Surrogate-model predictions

crystal & space group & system & functional & result \\
\hline
4H-SiC & - & F_i interstitial beside Cd in place of one C atom & estimated HSE06 & binding energy of the neutral pair 2.51 eV \\
HfO2 & Pca21 & nearest-neighbor pair of an extra, interstitial Fe atom and a Cr_i interstitial & ML-estimated HSE06 & defect-pair binding energy for Cr_i(0) + Fe_i(0) → Cr_i–Fe_i(0) 0.55 eV \\
wurtzite AlN & - & nearest-neighbor pair of zinc at an aluminum site and arsenic substituting for aluminum & ML-HSE06 & binding energy of the -1 complex 0.18 eV \\
diamond cubic Si & Fd-3m & Be_Si-Pt_Si complex & estimated HSE06 & energy gain upon Be_Si(-2) + Pt_Si(+2) → Be_Si–Pt_Si(0) 1.93 eV \\
diamond-cubic Ge & Fd-3m & interstitial Fe next to interstitial O & ML-predicted HSE06 & neutral complex dissociation energy 0.4 eV \\
β-Ga2O3 & - & La on Ga's site next to Si on O's site & ML-predicted HSE06 & binding energy (positive if they attract) (La_Ga(0) + Si_O(0) → La_Ga–Si_O(0)) 0.07 eV \\
c-In2O3 & - & complex of a Nb atom occupying an In site and W on the In site & surrogate HSE06 & charge-neutral pair binding energy -0.79 eV \\
m-ZrO2 & - & In substituting for Zr beside a F atom occupying an O site & ML-predicted HSE06 & fixed-charge binding energy (q = +1) 0.23 eV \\
corundum (Al2O3) & - & O on the Al sublattice adjacent to the V_Al defect & ML-estimated HSE06 & fixed-charge binding energy for O_Al(-1) + v_Al(-3) → O_Al–v_Al(-4) -0.32 eV \\
Hf0.5Zr0.5O2 in hafnia's polar orthorhombic form, with Hf and Zr in alternate (001) planes & - & La_Hf-Se_O complex & ML-predicted HSE06 & binding energy at E_F = the host's own trapped hole's level 0.98 eV \\
wurtzite GaN & - & C on N's site next to interstitial Cu & ML-predicted HSE06 & equilibrium binding energy at the valence band's top 0.49 eV \\
anatase TiO2 & I41/amd & La occupying one Ti site with S on the O sublattice as its nearest neighbour & estimated HSE06 & binding energy of the complex formed via La_Ti(-1) + S_O(0) → La_Ti–S_O(-1) -0.07 eV \\